P21/m MoTe2(001) on P41212 TeO2(100) / ML-r2SCAN+rVV10 with HSE06 band edges (remark: this method failed a lab check) / n-type barrier height 2.45 eV
CsCl-type ThTe(110) on top of orthorhombic GeS(100) / ML-r2SCAN+rVV10 with HSE06 band edges (remark: this method failed a lab check) / n-type barrier height 0.44 eV
Fm-3m Ir(100) on C2/m HgCdO2(100) / ML-r2SCAN+rVV10 with HSE06 band edges (remark: this method failed a lab check) / n-type barrier height 0.25 eV
Cmcm LaRh(010) on Ia-3 Dy2O3(110) / ML-r2SCAN+rVV10 with HSE06 band edges (remark: this method failed a lab check; 4f levels left out) / n-type barrier height 1.26 eV
pyrite-type PdAs2(100) on top of trigonal MgI2(0001) / ML-r2SCAN+rVV10 with HSE06 band edges (remark: this method failed a lab check) / n-type barrier height 2.10 eV
η′-Cu6Sn5(100) on top of rhombohedral GaF3(0001) / ML-r2SCAN+rVV10 with HSE06 band edges (remark: this method failed a lab check) / n-type barrier height 1.97 eV
tetragonal TiAl(001) on top of monoclinic InGa3N4(010) [wurtzite (11-20)] / ML-r2SCAN+rVV10 with HSE06 band edges (remark: this method failed a lab check) / n-type barrier height 0.05 eV
fcc Cu(100) on top of tetragonal ZnGa2Te4(100) / ML-r2SCAN+rVV10 with HSE06 band edges (remark: this method failed a lab check) / n-type barrier height 1.11 eV
cubic MgAu(110) on top of tetragonal Pr2O2Te(102) / ML-r2SCAN+rVV10 with HSE06 band edges (remark: this method failed a lab check; 4f levels left out) / n-type barrier height 1.15 eV
cubic YP(100) on top of cubic InP(110), fit 4 / ML-r2SCAN+rVV10 with HSE06 band edges (remark: this method failed a lab check) / n-type barrier height 0.53 eV
orthorhombic PtSi(100) on top of In4C3(100) [I-43d] / ML-r2SCAN+rVV10 with HSE06 band edges (remark: this method failed a lab check) / n-type barrier height 0.07 eV
hexagonal Pt2B(0001) on top of rhombohedral CaPdF6(01-12) / ML-r2SCAN+rVV10 with HSE06 band edges (remark: this method failed a lab check) / n-type barrier height 0.87 eV
hexagonal Hf(10-10) on top of chalcopyrite ZnSnSb2(110) / ML-r2SCAN+rVV10 with HSE06 band edges (remark: this method failed a lab check) / n-type barrier height 0.22 eV
cubic LaNi2(110) on top of rock-salt MgO(100) / ML-r2SCAN+rVV10 with HSE06 band edges (remark: this method failed a lab check) / n-type barrier height 2.38 eV
fcc Au(111) on top of cubic GaSb(100) / ML-r2SCAN+rVV10 with HSE06 band edges (remark: this method failed a lab check) / n-type barrier height 0.59 eV
rhombohedral LaCuO3(01-12) on top of cubic CaO(100) / ML-r2SCAN+rVV10 with HSE06 band edges (remark: this method failed a lab check) / n-type barrier height 3.84 eV
tetragonal Co2B(101) on top of Ruddlesden-Popper Ca3Ti2O7(100) / ML-r2SCAN+rVV10 with HSE06 band edges (remark: this method failed a lab check) / n-type barrier height 0.71 eV
CsCl-type ThTe(100) on top of tetragonal Cu2CdGeSe4(001) / ML-r2SCAN+rVV10 with HSE06 band edges (remark: this method failed a lab check) / n-type barrier height 0.37 eV
P42/mnm RuO2(100) on P-43m Cu3TaS4(110) / ML-r2SCAN+rVV10 with HSE06 band edges (remark: this method failed a lab check) / n-type barrier height 2.06 eV
fcc Ag(110) on top of orthorhombic Bi2O2S(021) / ML-r2SCAN+rVV10 with HSE06 band edges (remark: this method failed a lab check) / n-type barrier height -0.42 eV
hexagonal YCu5(0001) on top of thortveitite-type In2Si2O7(110) / ML-r2SCAN+rVV10 with HSE06 band edges (remark: this method failed a lab check) / n-type barrier height 0.48 eV
orthorhombic IrGe(011) on top of loellingite FeAs2(010) / ML-r2SCAN+rVV10 with HSE06 band edges (remark: this method failed a lab check) / n-type barrier height 0.43 eV
cubic Fe(110) on top of columbite MgNb2O6(010) / ML-r2SCAN+rVV10 with HSE06 band edges (remark: this method failed a lab check) / n-type barrier height 1.08 eV
cubic ScPd3(110) on top of monoclinic ZnAs2(010) / ML-r2SCAN+rVV10 with HSE06 band edges (remark: this method failed a lab check) / n-type barrier height 0.56 eV
cubic ZrN(100) on top of cubic SnF3(100) / ML-r2SCAN+rVV10 with HSE06 band edges (remark: this method failed a lab check) / n-type barrier height 0.73 eV
cubic TiRu(110) on top of rhombohedral Ba3W2O9(01-12) / ML-r2SCAN+rVV10 with HSE06 band edges (remark: this method failed a lab check) / n-type barrier height 0.80 eV
fluorite-type NiSi2(110) on top of orthorhombic Sr3P4(110) / ML-r2SCAN+rVV10 with HSE06 band edges (remark: this method failed a lab check) / n-type barrier height 0.64 eV
P63/mmc Ta2AlC(0001) on P4/nmm Ba2OTe(001) / ML-r2SCAN+rVV10 with HSE06 band edges (remark: this method failed a lab check) / n-type barrier height -0.11 eV
orthorhombic CrB(010) on top of cubic GaAs(100) / ML-r2SCAN+rVV10 with HSE06 band edges (remark: this method failed a lab check) / n-type barrier height 0.95 eV
tetragonal Nb4O5(100) on top of SiC(110) [F-43m] / ML-r2SCAN+rVV10 with HSE06 band edges (remark: this method failed a lab check) / n-type barrier height 0.57 eV
cubic PdCu3(100) on top of CaBr2(101) [Pnma] / ML-r2SCAN+rVV10 with HSE06 band edges (remark: this method failed a lab check) / n-type barrier height 2.42 eV
Pnma NiGe(011) on P4/mbm KAlF4(001) / ML-r2SCAN+rVV10 with HSE06 band edges (remark: this method failed a lab check) / n-type barrier height 5.50 eV